Within ML-r2SCAN, W with N in solid solution (600 K) is found to have a free energy of segregation to grain boundaries of -2.84 eV.